ML-r2SCAN+rVV10 predicts that C2H12FAs6O3P (space group Cm) has a mean electron mass of 1.09 m_e. ML-DFT-r2SCAN predicts that intermetallic PtNiCuZn (space group P4mm, tetragonal) has a predicted band gap of 0.00 eV.